Estimates for ideal, clean interfaces

formula  theory  remark  work of separation [J m⁻²]
TaTe$_{2}$(20-1) (C2/m) with a ThNi$_{2}$(0001) (P6/mmm) overlayer  estimated r2SCAN+rVV10  -  1.78
KF(100) (Fm-3m) with a LiPd(10-10) (P-6m2) overlayer  estimated r2SCAN+rVV10  this method failed a lab check: work of separation  0.42
Au(111) (Fm-3m) with a Pd$_{3}$Sn(111) (Pm-3m) overlayer  estimated r2SCAN+rVV10  -  2.69
Si(111) (Fd-3m) with a MoP(10-10) (P-6m2) overlayer  estimated r2SCAN+rVV10  this method failed a lab check: work of separation  2.35
P6/mmm ZrB2(10-11) on Pm-3m TbZn(111)  estimated r2SCAN+rVV10  -  2.95
BeTe(110) (F-43m) with a NdScO$_{3}$(100) (Pnma) overlayer  estimated r2SCAN+rVV10  -  1.71
P-6m2 TaN(10-11) on Pnma BaBr2(101)  estimated r2SCAN+rVV10  this method failed a lab check: work of separation  0.9
Pm-3m ScPd3(110) on P63/mmc Tb(10-10)  estimated r2SCAN+rVV10  -  3.68
GaS(0001) (P6$_{3}$/mmc) with a Cu$_{2}$O(111) (Pn-3m) overlayer  estimated r2SCAN+rVV10  -  0.59
CaTiO$_{3}$(010) (Pnma) with a Ni$_{3}$Ge(100) (Pm-3m) overlayer  estimated r2SCAN+rVV10  this method failed a lab check: work of separation  2.27
BaTe$_{2}$(112) (I4/mcm) with a Mo$_{3}$Si(100) (Pm-3n) overlayer  estimated r2SCAN+rVV10  this method failed a lab check: work of separation  1.96
Fm-3m CoSi2(110) on P63/m Nb3S4(10-10)  estimated r2SCAN+rVV10  -  1.89
MnF$_{2}$(110) (P4$_{2}$/mnm) with a TaSi$_{2}$(10-10) (P6$_{4}$22) overlayer  estimated r2SCAN+rVV10  this method failed a lab check: work of separation  1.51
Th(111) (Fm-3m) with a Li(111) (Im-3m) overlayer  estimated r2SCAN+rVV10  -  1.29
SnTe(100) (Fm-3m) with an In$_{2}$O$_{3}$(100) (Ia-3) overlayer  estimated r2SCAN+rVV10  -  1.46
LaGa$_{2}$(10-12) (P6/mmm) with a Rh(110) (Fm-3m) overlayer  estimated r2SCAN+rVV10  -  3.98
Ta(110) (Im-3m) with an Os(10-11) (P6$_{3}$/mmc) overlayer  estimated r2SCAN+rVV10  -  6.84
Mg(10-10) (P6$_{3}$/mmc) with a LaRu$_{2}$(100) (Fd-3m) overlayer  estimated r2SCAN+rVV10  -  2.52
RuSb$_{2}$(110) (Pnnm) with a HfO$_{2}$(100) (P4$_{2}$/nmc) overlayer  estimated r2SCAN+rVV10  -  0.84
P-6m2 WN(0001) on P41212 TeO2(110)  estimated r2SCAN+rVV10  this method failed a lab check: work of separation  3.59
InSe(0001) (R3m) with a HfTe$_{5}$(010) (Cmcm) overlayer  estimated r2SCAN+rVV10  this method failed a lab check: work of separation  0.2
WN(0001) (P-6m2) with a BaPd(010) (Cmcm) overlayer  estimated r2SCAN+rVV10  -  2.9
I41md NbAs(101) on P-6m2 MoP(10-10)  estimated r2SCAN+rVV10  -  2.37
PtAs$_{2}$(110) (Pa-3) with a TaSe$_{3}$(001) (P2$_{1}$/m) overlayer  estimated r2SCAN+rVV10  this method failed a lab check: work of separation  0.75